Estimates for ideal, clean interfaces

surrogate r2SCAN+rVV10 gives the CuBSe2(101) [I-42d]/RbTbSe2(10-14) [R-3m] interface an ideal work of separation of 0.6 J/m^2.